{"compound": "interface of CdTe0.375S0.625 with In0.5625Al0.4375As0.9375P0.0625 (substrate: GaP(001))", "method": "ML-HSE06 with spin–orbit coupling", "remark": "this method failed a lab check", "CBO (In0.5625Al0.4375As0.9375P0.0625 − CdS0.625Te0.375) [eV]": 0.53}
{"compound": "AlAs0.5625Sb0.4375/Hg0.0625Cd0.3125Mg0.625S on GaAs(001)", "method": "ML-HSE06 with spin–orbit coupling", "remark": "this method failed a lab check", "CBO (Hg0.0625Cd0.3125Mg0.625S − AlAs0.5625Sb0.4375) [eV]": -0.32}
{"compound": "interface of In0.5Al0.0625Ga0.4375As with Al0.25Ga0.75As0.0625Sb0.9375 (substrate: InP(110))", "method": "ML-HSE06 with spin–orbit coupling", "remark": "this method failed a lab check", "CBO (Al0.25Ga0.75As0.0625Sb0.9375 − In0.5Al0.0625Ga0.4375As) [eV]": 0.71}
{"compound": "interface of InP with Zn0.5Mg0.5Se0.4375Te0.5625 (substrate: AlAs0.375Sb0.625(001))", "method": "ML-HSE06 with spin–orbit coupling", "remark": "this method failed a lab check", "CBO (Zn0.5Mg0.5Se0.4375Te0.5625 − InP) [eV]": 0.86}